Machine-learning estimates, not calculations

{"formula": "Pm-3m SrHg(110) on P4mm BaTiO3(100)", "xc": "estimated r2SCAN+rVV10", "remark": "this method failed a lab check: work of separation", "work of separation [J/m^2]": 1.89}